Approximate values from a learned model for possibly hypothetical materials

Q: What does ML-r²SCAN give for a (21$\bar{3}$1) slab of Sc$_6$ZnAl$_5$ (R$\bar{3}$, No. 148)?
A: The work function φ is 3.65 eV.

Q: What does ML-DD-RSH-CAM give for Ag vacancy in Ag2MgSiO4 (I-4) (remark: further charges may be stable)?
A: The charge-state transition level (0/-) referenced to the VBM is 1.52 eV.